Estimated by a model fitted to DFT

Compound  Space group  Case  Method  Migration barrier [eV]
Al2O3  R-3c  0 state of Mo interstitial, corundum  ML-predicted r2SCAN  2.54